These calculated values have been blurred a little, so none is exact.

Density functional theory with approximate r2SCAN with HSE06 band edges puts the n-SBH for WSi2 on Si(001), with segregated As (remark: this method failed its lab check) at 0.66 eV.
The approximate dielectric-dependent hybrid + SOC data give the VBO (Ba0.5Ca0.5Zr0.75Sn0.25O3 relative to LaScO3) for the junction between Ba0.5Ca0.5Zr0.75Sn0.25O3 and LaScO3, coherently strained to (001)-oriented LaInO3 as -0.52 eV.
Within the approximate r2SCAN+rVV10 approximation, the ideal work of separation (W_sep) for SnO (001) [P4/nmm] with a La (0001) [P6_3/mmc] overlayer (remark: this method failed a lab check: work of separation) takes the value 1.24 J m-2.
With approximate r2SCAN meta-GGA, the change in the band-edge discontinuities (silicon minus Si0.75Ge0.25) for N in place of Ge or Si at the interface of Si on Si0.75Ge0.25(001) (0.83×10¹⁴ per cm²) (remark: another sort of site lies lower; the alloy is an ordered stand-in; a nearly equal site gives another shift) is about -0.01 eV.
The entry for a pair made of a silicon substitutional on yttrium and an oxygen interstitial in cubic yttrium(III) oxide (Ia-3) records the approximate PBE0 E(-/3-) - E_VBM as about 5.39 eV.
